Machine-learning estimates, not calculations

Compound & Symmetry & Case & Functional & Migration barrier [eV] \\
\hline
disilicon dinitride oxide (Si2N2O) & Cmc2_1 & migration of the Cu interstitial, orthorhombic, 2+ charge state & ML-DFT-r2SCAN & 0.51 \\
gallium(III) phosphide (GaP) & - & migration of the Ta interstitial, 1+ charge state & surrogate DFT-r2SCAN & 1.47 \\
zirconium dioxide (ZrO2) & P4_2/nmc & migration of the Ru interstitial, tetragonal, 1+ charge state & ML-predicted DFT-r2SCAN & 2.23 \\
silicon nitride (Si3N4) & P6_3/m & migration of the C interstitial, β-phase, neutral charge state & surrogate DFT-HSE06 & 1.17 \\
indium(III) phosphide (InP) & - & migration of the H interstitial, 1- charge state & ML-DFT-r2SCAN & 1.11 \\
HZO (HfZrO4) & Pc & migration of the N interstitial, ordered ferroelectric, 5+ charge state & estimated DFT-r2SCAN & 1.13 \\
aluminum oxide (Al2O3) & C2/m & V_Al-mediated Cd_Al diffusion, θ-phase, 4- charge state & ML-DFT-r2SCAN & 2.39 \\
MoS2 & P63/mmc & O migration by the interstitial mechanism, bulk 2H, charge 0 & ML-DFT-r2SCAN & 1.36 \\
silicon carbide (SiC) & P6_3mc & V_Si-mediated Ti_Si diffusion, 4H, neutral charge state & ML-predicted DFT-r2SCAN & 5.32 \\
bixbyite Y$_{2}$O$_{3}$ & Ia$\bar{3}$, no. 206 & diffusion of Y-site Mn via Y vacancies, q = -3 & ML-DFT-r2SCAN & 2.3 \\
zinc sulphide (ZnS) & F-43m & V_S-mediated Te_S diffusion, zinc-blende, neutral charge state & surrogate DFT-r2SCAN & 2.75 \\
gallium(III) arsenide (GaAs) & - & migration of the Ta interstitial, 4+ charge state & estimated DFT-r2SCAN & 2.01 \\
silicon dioxide (SiO2) & P3_221 & migration of the Br interstitial, α-quartz, 1- charge state & ML-predicted DFT-HSE06 & 0.24 \\
carbon (C) & Fd-3m & V_C-mediated W_C diffusion, diamond-cubic, 1- charge state & estimated DFT-r2SCAN & 8.04 \\
yttrium trifluoride (YF3) & Pnma & migration of the Cu interstitial, orthorhombic, 1+ charge state & ML-estimated DFT-r2SCAN & 1.07 \\
Ge & Fd-3m & Ti migration by the interstitial mechanism, diamond-cubic, charge +4 & estimated DFT-r2SCAN & 1.28 \\
SnO & P4/nmm & Br migration by the interstitial mechanism, tetragonal, charge +1 & surrogate DFT-r2SCAN & 0.75 \\
calcium fluoride (CaF2) & Fm-3m & migration of the Si interstitial, fluorite-type, neutral charge state & ML-predicted DFT-HSE06 & 0.78 \\
ruthenium metal (Ru) & - & V_Ru-mediated S_Ru diffusion & estimated DFT-r2SCAN & 1.72 \\
boron nitride (BN) & P6_3/mmc & migration of the I interstitial, hexagonal, 1+ charge state & surrogate DFT-r2SCAN & 0.21 \\
magnesia (MgO) & - & V_O-mediated Te_O diffusion, 2+ charge state & estimated DFT-HSE06 & 3.26 \\
copper(I) oxide (Cu2O) & Pn-3m & migration of the P interstitial, cuprite, 1+ charge state & ML-DFT-HSE06 & 0.89 \\
lanthana (La2O3) & P-3m1 & V_La-mediated As_La diffusion, hexagonal, 3- charge state & ML-estimated DFT-r2SCAN & 1.92 \\
zinc(II) selenide (ZnSe) & - & migration of the C interstitial, 2+ charge state & estimated DFT-r2SCAN & 0.83 \\
hafnia (HfO2) & Pca2_1 & migration of the Mn interstitial, polar orthorhombic, 4+ charge state & estimated DFT-HSE06 & 3.01 \\
Ga2O3 & C2/m & Mo migration by the interstitial mechanism, β-phase, charge +6 & ML-predicted DFT-HSE06 & 1.99 \\
gallium(III) nitride (GaN) & - & V_N-mediated Cl_N diffusion, 3+ charge state & estimated DFT-HSE06 & 4.02 \\
iridium (Ir) & - & V_Ir-mediated Sb_Ir diffusion & ML-DFT-r2SCAN & 2.39 \\
ZrSiO4 & I41/amd & As migration by the vacancy mechanism, zircon-type, on O's site, paired with a vacancy of O, charge -1 & surrogate DFT-HSE06 & 4.06 \\
titanium monocarbide (TiC) & Fm-3m & V_Ti-mediated O_Ti diffusion, rock-salt & surrogate DFT-r2SCAN & 4.69 \\
yttrium oxyfluoride (YOF) & R-3m & migration of the S interstitial, rhombohedral, 2- charge state & ML-predicted DFT-r2SCAN & 1.56 \\
SnO2 & P42/mnm & vanadium migration by the interstitial mechanism, rutile, charge +1 & estimated DFT-HSE06 & 1.13 \\